CaO on a 4H-SiC substrate; ML-r2SCAN with hybrid band edges (remark: a learned potential made the glass; this method failed a lab check); conduction band offset (CaO relative to 4H-SiC) -0.60 eV
AgF₂ in Pca2₁, temperature: 300; ML-r²SCAN; mean κ_lat at 300 K with no phonon–isotope scattering (r2SCAN phonon BTE) 2.16 W m⁻¹ K⁻¹
SrVO₃ in contact with Si (111), with interfacial Be; ML-r2SCAN with HSE06 band edges (remark: this method failed a lab check); barrier height ΦBn 0.48 eV
1L BiOI contacted by Ir (100); ML-r2SCAN+rVV10; energy per unit area to separate the interface into unrelaxed slabs 0.97 J/m^2
KBaLaSe₃ in Cmcm; ML-r2SCAN+rVV10; mh 1.70 m_0
Au (001)/Nb₂O₅ (100) (B-type pentoxide type); ML-r2SCAN+rVV10 with HSE06 band edges; barrier height ΦBn 0.42 eV
Tm₂MoO₆ in C2/c; ML-r2SCANh; heat of formation -3.25 eV per atom
Y₃SeCl₇ in P3m1; ML-HSE; estimated electronic band gap 4.66 eV
Li₂PO₃F in Pnma; ML-HSE; estimated electronic band gap 7.61 eV
PdFe3O6H2 in P-3m1; ML-r²SCAN; bulk elastic modulus 150 GPa
Ba₂SrHf₂O₇ in I4/mmm; ML-r²SCAN; mh 2.67 m_0
interface between largely disordered Al and ZrO₂; ML-r²SCAN (remark: a learned potential made the glass); work per unit area to separate the interface without relaxation 2.26 J/m^2
Ca2P2O7 in Imma; ML-r2SCAN, without spin-orbit coupling, over all directions; CBM effective mass 0.54 m_0
Sn₄PSe₃ in I4/mmm, (1 1 0) face; ML-r2SCAN+rVV10; work function φ 4.39 eV
a-TeAlSiOx (Te:Al:Si = 70:19:11); ML-r2SCAN+rVV10 (remark: a learned potential made the glass); tensile modulus 50.8 GPa
MgBe2AlP3 in P63; ML-r²SCAN; heat of formation -0.51 eV per atom